These calculated values have been blurred a little, so none is exact.

We report the approximate HSE06 (1+/2+) CTL above the VBM for N incorporated on the O sublattice in ordered Hf<sub>0.5</sub>Zr<sub>0.5</sub>O<sub>2</sub> (No. 7, ordered alloy structure) as about 1.98 eV.
When S incorporated on the As sublattice paired with Si incorporated on the Ga sublattice in gallium(III) arsenide (GaAs) is treated with approximate HSE06, the (1+/2+) CTL above the VBM is 0.66 eV.
Approximate HSE06 | a Zn substitutional paired with an O interstitial in elemental silicon (Si) | (2−/1−) CTL above the VBM | about 1.15 eV
Entry for Zr incorporated on the Al sublattice paired with Zr incorporated on the Al sublattice in α-aluminium oxide (No. 167): approximate r²SCAN (2−/1−) CTL above the VBM = 7.0 eV.
We consider B incorporated on the Si sublattice paired with N incorporated on the O sublattice in hafnon (hafnium orthosilicate) (remark: B_Si–N_O(+4) has rearranged away from the named sites), for which the approximate HSE06 (3+/4+) CTL above the VBM is 0.99 eV.
For the (0/1+) CTL above the VBM for a vacancy of O next to a vacancy of Zr in HfZrO4 (Pc, an ordered alloy) (remark: the host may rearrange around v_O–v_Zr(+1); the host may rearrange around v_O–v_Zr(0)), the approximate r²SCAN value is about 0.14 eV.
Property: (2−/1−) CTL above the VBM; system: In incorporated on the Ga sublattice paired with Li incorporated on the Ga sublattice in monoclinic gallia; approximate HSE06 value: 1.1 eV.
Note on O incorporated on the S sublattice paired with a H interstitial in 2H-tungsten disulphide (No. 194) (remark: at or just beyond a band edge in HSE06): (1−/0) CTL above the VBM with approximate HSE06 is 1.51 eV.
For the (1−/0) CTL above the VBM of Cd incorporated on the Ga sublattice paired with Fe incorporated on the Ga sublattice in gallium(III) nitride (GaN), approximate r²SCAN yields 0.83 eV.
Modelling N incorporated on the O sublattice paired with a F interstitial in cubic indium sesquioxide (remark: N_O–F_i(0) can rearrange into a lower defect; the host may rearrange around N_O–F_i(0); N_O–F_i can rearrange into a lower defect) with approximate PBE0, one finds that the (1−/0) CTL above the VBM is about 2.41 eV.
